compound  symmetry  method  distance to the next conduction band [eV]
Cs2PtSb2  Cmcm  ML-r2SCAN+rVV10  0.04